Estimated by a model fitted to DFT

Crystal & Theory & Remark & Work of separation [J/m²] \\
\hline
ZrRu(110)/InSb(110) interface & estimated r²SCAN+rVV10 & this method failed a lab check: work of separation & 2.1 \\
GaAs(110)/AlInP$_2$(112) [zincblende (110)] interface & estimated r²SCAN+rVV10 & - & 1.8 \\
TaRu(101)/Nb(100) interface & estimated r²SCAN+rVV10 & - & 4.3 \\
YOF(01-12)/K$_2$O(111) interface & estimated r²SCAN+rVV10 & - & 0.4 \\
CrB$_4$(101)/TaP(001) interface & estimated r²SCAN+rVV10 & - & 5.3 \\
Ag$_2$F(01-11)/In$_2$Ge$_2$O$_7$(010) interface & estimated r²SCAN+rVV10 & this method failed a lab check: work of separation & 1.3 \\
Im-3m Li(110) on P63mc MgTe(10-10) & estimated r²SCAN+rVV10 & this method failed a lab check: work of separation & 0.8 \\
ZrSe$_2$(0001)/cubic ZnS(111)B interface & estimated r²SCAN+rVV10 & - & 0.3 \\